Machine-learning estimates, not calculations

Calculations on Fm-3m Pd(111) on P4/mcc NbTe4(111) with ML-r2SCAN+rVV10 yield a work of separation of 2.14 J/m².
Calculations on γ-Ni(110)/cubic SrHg(110) with ML-r2SCAN+rVV10 yield a work of separation of 2.57 J/m².
Calculations on tetragonal Pt₃Ge(112)/hexagonal NbAu₂(10-10) with ML-r2SCAN+rVV10 yield a work of separation of 4.66 J/m².
With ML-r2SCAN+rVV10, we obtain for Li(110) on Mo2N(100) (anti-anatase structure) (remark: this method has passed no lab check, and failed one on pairs that react) a work of separation of 2.32 J/m².